Machine-learning estimates, not calculations

{"compound": "cubic LuMg (100)/orthorhombic SrCaGe (100)", "method": "surrogate r2SCAN+rVV10", "remark": "this method failed a lab check: work of separation", "work of separation [J/m²]": 1.12}
{"compound": "orthorhombic perovskite BaPbO3 (001)/rhombohedral double perovskite Ba2BiSbO6 (11-20)", "method": "surrogate r2SCAN+rVV10", "work of separation [J/m²]": 1.66}
{"compound": "triclinic HfZrO4 (110) [baddeleyite (110)]/orthorhombic AlO2H (100)", "method": "surrogate r2SCAN+rVV10", "work of separation [J/m²]": 1.09}
{"compound": "Fm-3m PtIn2(111) on R-3m YOF(01-12)", "method": "surrogate r2SCAN+rVV10", "remark": "this method failed a lab check: work of separation", "work of separation [J/m²]": 0.63}
{"compound": "body-centered cubic Mo (110)/cubic LaCd (110)", "method": "surrogate r2SCAN+rVV10", "work of separation [J/m²]": 2.87}
{"compound": "P3121 Te(10-10) on Fd-3m ZnGa2O4(100)", "method": "surrogate r2SCAN+rVV10", "work of separation [J/m²]": 0.45}
{"compound": "TiSi2 (010) (Cmcm)/tetragonal MnPd (110)", "method": "surrogate r2SCAN+rVV10", "work of separation [J/m²]": 3.32}
{"compound": "cubic Fe3O4 (110)/cubic YPt3 (110)", "method": "surrogate r2SCAN+rVV10", "work of separation [J/m²]": 3.09}
{"compound": "P21/c Pd7Se2(10-1) on Fm-3m Pb(100)", "method": "surrogate r2SCAN+rVV10", "work of separation [J/m²]": 2.01}
{"compound": "hexagonal Hf2S (0001)/rhombohedral B6P (0001)", "method": "surrogate r2SCAN+rVV10", "remark": "this method failed a lab check: work of separation", "work of separation [J/m²]": 4.47}
{"compound": "CuAu-type NbIr (101)/CaCu5-type YCo5 (11-21)", "method": "surrogate r2SCAN+rVV10", "work of separation [J/m²]": 4.17}
{"compound": "B32 LiGa (100)/rhombohedral Zr3O (11-23)", "method": "surrogate r2SCAN+rVV10", "work of separation [J/m²]": 2.61}
{"compound": "bct In (001)/hexagonal SrP (10-10)", "method": "surrogate r2SCAN+rVV10", "remark": "this method failed a lab check: work of separation", "work of separation [J/m²]": 1.15}
{"compound": "cubic Li2Se (111)/monoclinic SrGa4O7 (110)", "method": "surrogate r2SCAN+rVV10", "work of separation [J/m²]": 1.14}
{"compound": "orthorhombic TiGe2 (111)/hexagonal AuSn (10-10)", "method": "surrogate r2SCAN+rVV10", "work of separation [J/m²]": 1.31}
{"compound": "Pm-3m ScRh3(100) on P63mc GaN(10-10)", "method": "surrogate r2SCAN+rVV10", "remark": "this method failed a lab check: work of separation", "work of separation [J/m²]": 2.81}
{"compound": "Ir (111) on a layered boron nitride-type BN (0001) substrate", "method": "surrogate r2SCAN+rVV10", "remark": "this method failed its lab check", "work of separation [J/m²]": 0.44}
{"compound": "orthorhombic LaScO3 (100)/orthorhombic perovskite YScO3 (100)", "method": "surrogate r2SCAN+rVV10", "work of separation [J/m²]": 3.12}
{"compound": "tetragonal Ti4O5 (100)/orthorhombic Nb5B6 (010)", "method": "surrogate r2SCAN+rVV10", "work of separation [J/m²]": 3.18}
{"compound": "orthorhombic PtSi (100)/rhombohedral Pt2Te3 (0001)", "method": "surrogate r2SCAN+rVV10", "work of separation [J/m²]": 0.91}
{"compound": "hexagonal Ta2GaC (0001)/orthorhombic RuGa2 (001)", "method": "surrogate r2SCAN+rVV10", "remark": "this method failed a lab check: work of separation", "work of separation [J/m²]": 4.65}
{"compound": "tetragonal Ti2N (210)/tetragonal Sr2Nb5O9 (001)", "method": "surrogate r2SCAN+rVV10", "work of separation [J/m²]": 2.47}
{"compound": "hexagonal MnSb (10-10)/γ-Mg2GeO4 (110)", "method": "surrogate r2SCAN+rVV10", "remark": "this method failed a lab check: work of separation", "work of separation [J/m²]": 1.65}
{"compound": "face-centered cubic Pd (110)/B2 PrHg (100)", "method": "surrogate r2SCAN+rVV10", "work of separation [J/m²]": 4.62}
{"compound": "hexagonal LaSeF (10-12)/tetragonal LaOF (101)", "method": "surrogate r2SCAN+rVV10", "work of separation [J/m²]": 0.95}
{"compound": "Fm-3m Na2S(111) on F-43m GaAs(111)A", "method": "surrogate r2SCAN+rVV10", "work of separation [J/m²]": 0.52}
{"compound": "F-43m CuI(110) on Pnma Sr3SiO(100)", "method": "surrogate r2SCAN+rVV10", "work of separation [J/m²]": 0.64}
{"compound": "hexagonal Sr3GaN3 (0001)/trigonal MgCl2 (0001)", "method": "surrogate r2SCAN+rVV10", "work of separation [J/m²]": 0.29}
{"compound": "cubic LaRh2 (110)/C-type Dy2O3 (110)", "method": "surrogate r2SCAN+rVV10", "remark": "this method failed a lab check: work of separation", "work of separation [J/m²]": 1.86}
{"compound": "zircon-type TaBO4 (100)/cubic KZnF3 (110)", "method": "surrogate r2SCAN+rVV10", "work of separation [J/m²]": 1.81}
{"compound": "Ag (111) on a TaN-ended ε-TaN-type TaN (11−21) substrate", "method": "surrogate r2SCAN+rVV10", "remark": "this method has passed no lab check, and failed one on pairs that react", "work of separation [J/m²]": 2.01}
{"compound": "hexagonal Hf (0001)/orthorhombic InI (010)", "method": "surrogate r2SCAN+rVV10", "remark": "this method failed a lab check: work of separation", "work of separation [J/m²]": 1.64}